Values estimated by a neural network for materials that may not exist (not calculations)

When the fluorite-type PbF₂ (111)/Pt (111) interface is calculated with ML-r2SCAN+rVV10 with HSE06 band edges, the n-type Schottky barrier height is 3.3 eV.

We ran ML-r2SCAN+rVV10 with HSE06 band edges on the HfO₂ (100) (polar orthorhombic hafnia type)/Re (0001) interface and found that its n-type Schottky barrier height is 2.1 eV.

We ran ML-r2SCAN+rVV10 with HSE06 band edges on the TiO2-terminated cubic perovskite-type SrTiO₃ (001)/Nb (110) interface and found that its n-type Schottky barrier height is 0.1 eV.

When the delafossite-type CuAlO₂ (01−12)/CuAu (101) interface is calculated with ML-r2SCAN+rVV10 with HSE06 band edges, the n-type Schottky barrier height is 1.8 eV.

When the scheelite-type CaMoO₄ (001)/Sn (100) interface is calculated with ML-r2SCAN+rVV10 with HSE06 band edges, the n-type Schottky barrier height is 0.6 eV.

We ran ML-r2SCAN+rVV10 with HSE06 band edges on the wolframite-type ZnWO₄ (010)/AgMg (110) interface and found that its n-type Schottky barrier height is 0.4 eV.

When the rutile-type ZnF₂ (110)/RuAl (110) interface is calculated with ML-r2SCAN+rVV10 with HSE06 band edges, the n-type Schottky barrier height is 1.5 eV.

When the olivine-type BeAl₂O₄ (101)/RuAl (110) interface is calculated with ML-r2SCAN+rVV10 with HSE06 band edges, the n-type Schottky barrier height is 4.5 eV.

We ran ML-r2SCAN+rVV10 with HSE06 band edges on Ta(110) on BeAl2O4(100) (olivine structure) and found that its n-type Schottky barrier height is 4.3 eV.

We ran ML-r2SCAN+rVV10 with HSE06 band edges on the monazite-type LaPO₄ (001)/Pd (001) interface and found that its n-type Schottky barrier height is 3.9 eV.

When the Ga₂O₃ (11−20) (corundum type)/Ni (001) interface is calculated with ML-r2SCAN+rVV10 with HSE06 band edges, the n-type Schottky barrier height is 0.9 eV.

We ran ML-r2SCAN+rVV10 with HSE06 band edges on the Si₃N₄ (0001) (α-silicon nitride type)/Sn (100) interface and found that its n-type Schottky barrier height is 4.0 eV.

We ran ML-r2SCAN+rVV10 with HSE06 band edges on the rutile-type SnO₂ (100)/Ta (110) interface and found that its n-type Schottky barrier height is -0.5 eV.

We ran ML-r2SCAN+rVV10 with HSE06 band edges on the In₂O₃ (01−12) (corundum type)/TiAl (101) interface and found that its n-type Schottky barrier height is -0.7 eV.

We ran ML-r2SCAN+rVV10 with HSE06 band edges on In(101) on KBr(110) (rock salt structure) and found that its n-type Schottky barrier height is 2.2 eV.

We ran ML-r2SCAN+rVV10 with HSE06 band edges on K(110) on BaSO4(100) (baryte structure) and found that its n-type Schottky barrier height is 1.6 eV.